Estimated by a model fitted to DFT

At the ML-predicted HSE06 level, a complex of an As_Zn substitution and a chlorine atom occupying an oxygen site in wurtzite ZnO shows a binding energy when E_F lies at the valence band's top of -1.78 eV.

According to ML-predicted HSE06, one Ti atom in place of a host In atom next to P on the In sublattice in ZB InP (remark: shallow levels aren't counted) has a (+3/+2) level measured from the valence band maximum of 0.44 eV.

At the ML-estimated HSE06 level, the +2 state of Bi on Si moving with a neighbouring V_Si in SiC (4H) shows a migration energy of 6.82 eV.

At the ML-predicted HSE06 level, the 1NN complex of the Na_Zr substitutional defect with N at a site normally held by O in monoclinic ZrO2 [P21/c] shows an energy lowering upon pairing, N_O(+1) + Na_Zr(-1) → N_O–Na_Zr(0) of 2.93 eV.

According to ML-HSE06, the As_Si substitutional defect and B occupying one Si site side by side in α-quartz SiO2 [P3221] has a binding energy (positive if they attract) (As_Si(-1) + B_Si(-1) → As_Si–B_Si(-2)) of -0.58 eV.

At the ML-predicted HSE06 level, a complex of B replacing a Ga atom and a Si atom occupying a Ga site in β-Ga2O3 shows an energy lowering upon pairing, B_Ga(+1) + Si_Ga(+1) → B_Ga–Si_Ga(+2) of -0.13 eV.

At the surrogate HSE06 level, Sb on Si's site next to Se on Si's site in SiGe, ordered as zinc blende (the real alloy is random) shows a defect-pair binding energy for Sb_Si(+1) + Se_Si(+1) → Sb_Si–Se_Si(+2) of -0.21 eV.

At the ML-estimated HSE06 level, Ni at a site normally held by Hf next to the Ti-on-Hf substitution in monoclinic HfO2 shows a binding energy of the -2 complex of 0.24 eV.

According to ML-estimated HSE06, the Li_i defect and the Sn-on-Ga substitution side by side in zinc-blende GaAs has a binding energy associated with Sn_Ga(+1) + Li_i(+1) + 2 e⁻ → Sn_Ga–Li_i(0) of -0.05 eV.

At the ML-estimated HSE06 level, a complex of a B atom occupying a N site and P in place of one B atom in h-BN [P63/mmc] shows a binding energy (positive if they attract) (B_N(0) + P_B(+2) → B_N–P_B(+2)) of 1.61 eV.

According to estimated HSE06, the Cr_i-Mn_i pair in bixbyite In2O3 (remark: shallow levels aren't counted) has a +3/+2 thermodynamic level (from VBM) of 1.65 eV.

At the ML-estimated HSE06 level, C at an interstitial site next to one Ag atom in place of a host Si atom in diamond cubic Si [Fd-3m] shows a binding energy (positive if they attract) (Ag_Si(-1) + C_i(-1) → Ag_Si–C_i(-2)) of 1.48 eV.

At the ML-predicted HSE06 level, As on the N site next to substitutional La on the Al sublattice in wurtzite AlN shows an association energy for As_N(+1) + La_Al(0) → As_N–La_Al(+1) of 0.36 eV.

According to surrogate r2SCAN, Be_Ge + V_Ge complex in the -6 charge state in GeO2 [P42/mnm] (rutile) has an activation energy for migration of 2.2 eV.

At the ML-HSE06 level, Fe replacing a Ga atom paired with Ta substituting for Ga in hexagonal GaN shows a binding energy (positive if they attract) (between neutral defects) of 1.15 eV.

According to ML-HSE06, the Na-on-La substitution in the first coordination shell of the Sc_La substitutional defect in rhombohedral LaAlO3 has a fixed-charge binding energy for Na_La(0) + Sc_La(0) → Na_La–Sc_La(0) of 0.41 eV.

At the ML-predicted HSE06 level, a complex of a single C atom replacing O and the Mn-on-Al substitution at nearest-neighbour separation in α-Al2O3 [R-3c] (remark: shallow levels aren't counted) shows a transition level above valence band (+7/+5) of 0.06 eV.

According to ML-HSE06, Be on Si's site next to Na on Hf's site in HfSiO4 [I41/amd] (remark: shallow levels aren't counted) has a location of ε(0/-1) above the valence band edge of 0.95 eV.

At the ML-predicted r2SCAN level, La interstitial, q = +3 in zinc-blende ZnTe shows a kinetic barrier to long-range diffusion of 1.25 eV.

At the ML-estimated HSE06 level, Al occupying one Zr site paired with Li substituting for Zr at nearest-neighbour distance in HfZrO4 [Pc] (an ordered alloy) shows a binding energy (positive if they attract) (Al_Zr(-1) + Li_Zr(-1) → Al_Zr–Li_Zr(-2)) of 0.85 eV.

According to ML-estimated HSE06, calcium on the zinc site paired with a Na_Ga substitution in InGaZnO4 [P2/m] (an ordered alloy) (remark: shallow levels aren't counted) has a transition level above valence band (-1/-2) of 1.11 eV.